# Surrogate-model predictions for materials that may not exist (not first-principles results)

[ML-r2SCAN+U] ZnSbO4 (P21/c) (remark: without LO-TO splitting): top optical phonon = 794 cm-1
[ML-r2SCAN0] LiInRh4O8 (F-43m) (remark: without LO-TO splitting): top optical phonon = 654 cm-1